Approximate values: calculated results with some random noise added.

The approximate r²SCAN value of the migration barrier in the (0 0 1) plane for interstitial Ca diffusion in wurtzite AlN (q = +2) is about 0.63 eV.
For the pair binding energy for (In(Si)-O(i))^0 from In(Si)^0 + O(i)^0 (> 0 is attractive) for In at a substitutional site next to O at an interstitial site (In(Si)–O(i)) in c-Si, the approximate HSE06 value is 0.07 eV.
For a system consisting of a Hf-for-Zr substitution next to a Sc-for-Zr substitution (HfZr–ScZr) in monoclinic ZrO2 (P2_1/c), the approximate HSE06 metastable (0/+) level's depth below the conduction band minimum is 4.6 eV.
We consider Sc on Al's site next to Zr on Al's site in wurtzite AlN (P63mc), for which the approximate r²SCAN (0/+) level relative to the valence band maximum is 4.52 eV.
For the segregation energy E_seg from the bulk for B_Si at the a-Ti0.50Si0.50/Si contact (sample 14, plane 1, site 3, neighbours: 4 Ti, 2 Si), the approximate r2SCAN (VASP, relaxed, k points: 4) value is 0.52 eV.
Next is a Li-for-Zn substitution next to a Zn monovacancy (LiZn–VZn) in wurtzite ZnO (remark: Li_Zn–v_Zn(+1) can rearrange into a lower defect; a level of Li_Zn(0) may be missing; Li_Zn probably holds its hole too weakly here), where approximate PBE0 puts the pair binding energy for (Li(Zn)-V(Zn))^+ from Li(Zn)^0 + V(Zn)^+ (> 0 is attractive) at 0.87 eV.
Estimated highest transition-state energy among solute hops for diffusion of Ga-site Sn via Ga vacancies in zinc-blende GaP (q = -2) (approximate r²SCAN): about 1.65 eV.
At the approximate HSE06 level, the pair binding energy for neutral defects (> 0 is attractive) for an As-for-N substitution next to a P-for-N substitution (AsN–PN) in alpha-GaN is -0.08 eV.
Note that the approximate HSE06 migration barrier for 3D diffusion for Fe migration by the vacancy mechanism in AlAs (F-43m, zinc-blende, on Al's site, paired with a vacancy of Al, charge -3, unpaired electrons: 5) is 1.7 eV.
Q: What is the approximate HSE06 (0/+) level's depth below the conduction band minimum for P on Si's site next to Sb on Si's site in zinc-blende SiGe (F-43m, an ordered alloy) (remark: at or just beyond a band edge in HSE06)? A: about -0.1 eV.
The approximate HSE06 metastable (2+/3+) level's depth below the conduction band minimum for a Ga-for-Zn substitution next to an O monovacancy (GaZn–VO) in wurtzite ZnO is about 0.61 eV.
Based on approximate r²SCAN, the migration barrier in the (0 0 1) plane for interstitial Au diffusion in hexagonal BN (q = -1) is estimated at about 0.4 eV.
Within the approximate HSE06+SOC approximation, the hole barrier from In0.4375Al0.5625As0.8125P0.1875 into InP for an In0.4375Al0.5625As0.8125P0.1875/InP heterostructure, strained to InP (001) takes the value 0.1 eV.
As for C incorporated on the N sublattice at the Al0.25Ga0.75N-on-GaN(0001) interface (2.85×10¹⁴ cm⁻²), the impurity segregation energy (interface minus bulk GaN) with approximate r²SCAN comes out at -0.03 eV.
For a system consisting of a Cd-for-In substitution next to a Zn-for-In substitution (CdIn–ZnIn) in cubic InP (F-43m) (remark: the host may rearrange around Cd_In–Zn_In(0); Cd_In–Zn_In(-1) may not be converged), the approximate HSE06 (-/0) level's depth below the conduction band minimum is 0.7 eV.
Checked the approximate HSE06 migration barrier Em in the [1 2 -1] direction for Ti migration by the interstitial mechanism in LaAlO3 (R-3c, rhombohedral, charge +2) (remark: At the highest saddle the closed shell isn't the lowest electronic state; If the spin changes on the way, to 2 unpaired electrons, the barrier in r2SCAN could be as low as 0.64 eV; If the spin changes on the way, to 2 unpaired electrons, the barrier in HSE06 could be as low as 0.59 eV) and got 1.27 eV.
Result for sulfur occupying Ge or Si lattice sites at the interface of Si0.75Ge0.25 on (001)-oriented silicon (1.69×10¹⁴ cm⁻²) (remark: the alloy is an ordered stand-in), approximate r²SCAN level, energy at the substitutional site in the second Si atomic layer relative to the main interface site: 0.03 eV.
